Surrogate-model predictions

wurtzite AlN, Ga_Al-I_N pair; surrogate HSE06; Fermi-level-dependent binding energy at mid-gap 0.16 eV
HfZrO4 (Pc), I on O's site next to O on Zr's site, an ordered alloy; ML-HSE06; reaction energy gain for I_O(+1) + O_Zr(-2) → I_O–O_Zr(-1) 2.8 eV